{"formula": "orthorhombic C7H4Cu2N6", "sg": "P2_12_12_1", "xc": "ML-r²SCAN+rVV10", "formation energy [eV per atom]": 0.2}
{"formula": "triclinic C18H18N4O6", "sg": "P1", "xc": "ML-r²SCANh", "formation energy [eV per atom]": -0.3}
{"formula": "MnGa8Pd6Au4", "sg": "C2/m", "xc": "ML-DFT (r2SCAN)", "formation energy [eV per atom]": -0.4}
{"formula": "hexagonal ordered K2.5Li0.5P", "sg": "P6_3/mmc", "xc": "ML-r²SCAN+rVV10", "formation energy [eV per atom]": -0.4}
{"formula": "orthorhombic Pd7VMn2Zr7", "sg": "Immm", "xc": "ML-DFT (r2SCAN)", "formation energy [eV per atom]": -0.5}
{"formula": "rhombohedral ordered Ca0.75Sr0.25Ga2", "sg": "R3m", "xc": "ML-DFT (r2SCAN)", "formation energy [eV per atom]": -0.5}
{"formula": "orthorhombic Zr4BiS5", "sg": "Immm", "xc": "ML-DFT (r2SCAN)", "formation energy [eV per atom]": -1.5}
{"formula": "Ag2ScS3", "sg": "R-3", "xc": "ML-r²SCAN+rVV10", "formation energy [eV per atom]": -0.9}
{"formula": "Sr17Zn6Ag21", "sg": "P-6m2", "xc": "ML-DFT (r2SCAN)", "formation energy [eV per atom]": -0.2}
{"formula": "orthorhombic Rh5LaAs2", "sg": "Immm", "xc": "ML-DFT (r2SCAN)", "formation energy [eV per atom]": -0.7}
{"formula": "tetragonal Zr2EuRaO6", "sg": "P4/mmm", "xc": "ML-hybrid DFT (HSE06)", "formation energy [eV per atom]": -3.4}
{"formula": "monoclinic TiBiCaO5", "sg": "P2_1/c", "xc": "ML-DFT (r2SCAN)", "formation energy [eV per atom]": -2.5}
{"formula": "TiPb2Te6", "sg": "P21/c", "xc": "ML-hybrid DFT (HSE06)", "formation energy [eV per atom]": -0.4}
{"formula": "tetragonal SnNi15Hf4", "sg": "P4/mmm", "xc": "ML-DFT (r2SCAN)", "formation energy [eV per atom]": -0.4}
{"formula": "Ti3TaO8", "sg": "P2/m", "xc": "ML-DFT (r2SCAN)", "formation energy [eV per atom]": -3.2}
{"formula": "tetragonal Pd2La4O", "sg": "I4/mmm", "xc": "ML-DFT (r2SCAN)", "formation energy [eV per atom]": -1.3}
{"formula": "monoclinic Pd4Ca2B", "sg": "P2_1/m", "xc": "ML-DFT (r2SCAN)", "formation energy [eV per atom]": -0.6}
{"formula": "cubic VW2Ti", "sg": "Fm-3m", "xc": "ML-DFT (PBEsol)", "formation energy [eV per atom]": 0.0}
{"formula": "monoclinic CaBaAsI", "sg": "P2_1/m", "xc": "ML-r²SCAN+rVV10", "formation energy [eV per atom]": -1.7}
{"formula": "orthorhombic Hf2MgAs21Ir35", "sg": "Pbam", "xc": "ML-DFT (r2SCAN)", "formation energy [eV per atom]": -0.3}
{"formula": "orthorhombic Be3CaO4", "sg": "Pmn2_1", "xc": "ML-DFT (r2SCAN)", "formation energy [eV per atom]": -2.9}
{"formula": "rhombohedral CuY7Br12", "sg": "R-3", "xc": "ML-r²SCAN+rVV10", "formation energy [eV per atom]": -1.8}
{"formula": "monoclinic Pt8Cu2Co3Fe3", "sg": "P2/m", "xc": "ML-DFT (r2SCAN)", "formation energy [eV per atom]": -0.2}
{"formula": "K2NaHfAg3Te5", "sg": "P21/m", "xc": "ML-r²SCAN+rVV10", "formation energy [eV per atom]": -0.8}
{"formula": "orthorhombic Ni4Mg3Ge4", "sg": "Immm", "xc": "ML-DFT (r2SCAN)", "formation energy [eV per atom]": -0.3}
{"formula": "cubic AgSc2Ca2", "sg": "Pm-3m", "xc": "ML-DFT (r2SCAN)", "formation energy [eV per atom]": 0.0}
{"formula": "Ta4GaAlB2", "sg": "P-6m2", "xc": "ML-DFT (r2SCAN)", "formation energy [eV per atom]": -0.5}
{"formula": "In3Sb2O", "sg": "Immm", "xc": "ML-r²SCAN+rVV10", "formation energy [eV per atom]": -0.4}
{"formula": "hexagonal Zn5CrZr12C6", "sg": "P-62m", "xc": "ML-DFT (r2SCAN)", "formation energy [eV per atom]": -0.6}
{"formula": "trigonal Al9Ru4TbC6", "sg": "P-3m1", "xc": "ML-DFT (r2SCAN)", "formation energy [eV per atom]": -0.3}
{"formula": "tetragonal In2ScZr4Si3Po3", "sg": "I-42m", "xc": "ML-DFT (r2SCAN)", "formation energy [eV per atom]": -0.7}
{"formula": "Zr3Se2", "sg": "I4/mmm", "xc": "ML-rev-vdW-DF2", "formation energy [eV per atom]": -1.1}